Learned estimates of DFT results for materials that may not exist (not first-principles results)

ML-HSE06+SOC gives the In0.4375Ga0.5625As0.875P0.125/Zn0.375Mg0.625S0.4375Se0.5625 heterojunction on a (001) GaP substrate (remark: this method failed a lab check) an electron barrier from the first layer into the second of 0.40 eV.

ML-r2SCAN+rVV10 with HSE06 band edges gives S on Br's site in IrTe6Br3 (space group R-3c) (remark: further charges may be stable) a transition level above valence band (0/-1) of 0.47 eV.

ML-r2SCAN+rVV10 gives ML GeSe contacted by Ti3C2Cl2 a unrelaxed work of separation of 0.27 J/m².

ML-r²SCAN predicts that the crystalline Hf3TiC4–amorphous ZrO2 interface, with 4.5 O/nm² at the interface (remark: a learned potential made the glass) has a unrelaxed work of separation of 4.32 J/m².

ML-r2SCAN+rVV10 with HSE06 band edges gives a film of Pd(111) on Y2SiO5(001) (X2 oxyorthosilicate structure) an electron barrier of 4.02 eV.

ML-r²SCAN gives a (01-12) slab of Cr5Al2C3 (space group R-3m) an adsorption energy of H by r2SCAN of -0.44 eV.

ML-GGA-PBEsol predicts that the (112) surface of NiCu2N (space group P4/mmm) has a surface energy of 1.22 J/m².

ML-r²SCAN gives a (110) slab of Ga13Ge2 (space group P-1) a surface energy of 0.49 J/m².

ML-HSE06 gives WO(PO4) (space group P3) an estimated band gap of 1.17 eV.

ML-r2SCAN+rVV10 with HSE06 band edges predicts that a film of In(101) on LiAlO2(100) (γ-LiAlO2 structure) has an electron barrier of 2.12 eV.

ML-r2SCAN+U gives La2CoHfO6 (space group P21/c) an estimated band gap of 3.48 eV.

ML-r²SCAN predicts that Co3Ru on amorphous ZrO2 (remark: a learned potential made the glass) has a unrelaxed work of separation of 2.03 J/m².